Estimates, from a fitted model

# ML-estimated band gap [electron volts]; ML-estimated point of fusion [K]; ML-estimated hardness [GPa]
Sr(CrSe2)2 = 1.1, 1500, 2.9
Al0.43Ga0.57N = 4.4, 2300, 17
Pr2Ti3Fe2S2O10 = 1.3, 1700, 6.6
Nd4S3Se4 = 1.6, 1800, 2.7
InCsO2 = 3.5, 1600, 3.3
TaRb3S4 = 3.3, 1100, 0.9
BaSn1.92Ge0.08S5 = 2.4, 1200, 2.0
AgGa0.8In0.2Se2 = 1.7, 1100, 1.9
Cs0.6Rb2.4TaO8 = 4.4, 1000, 1.7
cubic Ca0.98Zn0.02S (Fm-3m) = 4.6, 2600, 2.7
BaEu2O4 = 3.6, 2200, 6.0
BaK2GeS4 = 3.8, 1300, 1.6
MoSiFe2 = 0.23, 1900, 10
K0.9Rb0.1HoS2 = 3.9, 1900, 2.1
Cs0.75Rb0.25I = 5.8, 850, 0.18
AgTa3Te2O12 = 3.7, 1400, 6.3
TbK2P2S7 = 3.0, 1000, 1.6
Ba4MgSi1.8Ge0.2N6 = 2.4, 1600, 6.9
Sr2SiSe3.2S0.8 = 3.0, 1400, 2.3
Ba0.05Cd0.95F2 = 6.9, 1300, 1.6
Hg0.87Mn0.13Te = 0.44, 880, 0.59
Pr0.18Ca0.82MnO3 = 1.5, 1900, 11
Pb2Cu5O7 = 1.1, 1200, 3.8
SbTe0.34Se0.66O = 1.3, 910, 1.7
Ba0.92Cd0.08O = 4.0, 1900, 3.8
Ga2Ag2GeS6 = 2.7, 1100, 3.3
Cs0.05K1.95S = 2.2, 1200, 0.45
Cs2Mg0.3Sn2Hg2.7S8 = 2.6, 960, 1.2
As0.08PtO1.92 = 1.3, 1400, 10
Na6LaRuW4O18 = 2.0, 1300, 4.9
Bi0.0396Sn0.0004Te0.06Pb0.98Se0.98 = 0.21, 1300, 0.51
I41/amd Ca0.3Ba0.7Fe2O2 = 1.1, 1600, 5.8